Rough figures, taken from calculations and perturbed at random.

The approximate PBE0 prediction for the transition level above valence band (+2/+1) of V_N-Be_B in zinc blende BN is 0.98 eV.
Note on the point defect Mg_B in c-BN: transition level above valence band (0/-1) with approximate r²SCAN is 0.52 eV.
With approximate r²SCAN, the transition level above valence band (+1/0) for Mg_Ga-Al_Ga in β-Ga2O3 is 0.3 eV.
Question: For O_N-Mg_Al in wurtzite AlN (No. 186), what is the transition level above valence band (+1/0) in approximate PBE0? Answer: about 0.2 eV.
For the transition level above valence band (+1/0) for Cl on Se's site next to a vacancy of W in 2H-WSe2 (P63/mmc) (remark: at or just beyond a band edge in HSE06), the approximate HSE06 value is about -0.59 eV.
The approximate HSE06 number for the transition level above valence band (+2/+1) of Zr_Al-Si_Al in 2H-AlN is 3.91 eV.
What does approximate PBE0 give for the transition level above valence band (+1/0) of La on Hf's site next to Si on Hf's site in HfSiO4 (I41/amd) (remark: the host may rearrange around La_Hf–Si_Hf(+1))? 1.56 eV.
Approximate r²SCAN | N_O-N_O in ZrHfO4 (No. 7, alloy with ordered site occupancy) | transition level above valence band (+1/-2) | 2.2 eV
Evaluating the transition level above valence band (-1/-2) for C on O's site in alpha-quartz SiO2 (P3221) with approximate HSE06 gives about 5.58 eV.
Q: What is the approximate PBE0 transition level above valence band (+2/+1) for Ti_Ga-Si_Ga in monoclinic Ga2O3? A: 3.8 eV.
System: the point defect S_O in monoclinic HfO2 (No. 14); functional: approximate PBE0; transition level above valence band (+4/+2): 2.02 eV.
If approximate r²SCAN is used for Y_Hf-Ta_Hf in ZrHfO4 (No. 7, alloy with ordered site occupancy) (remark: some electrons of Ta_Hf–Y_Hf(-4) may be the host's own; some electrons of Ta_Hf–Y_Hf(-5) may be the host's own; Ta_Hf–Y_Hf(-5) may not be converged), the resulting transition level above valence band (-4/-5) is 4.60 eV.
Here the transition level above valence band (0/-1) for Y_Zr-Ta_Hf in ZrHfO4 (No. 7, alloy with ordered site occupancy) is given by approximate HSE06 as 4.90 eV.
The predicted transition level above valence band (0/-1) for the point defect Ca_Y in cubic Y2O3 (No. 206), using approximate HSE06, is about 1.1 eV.
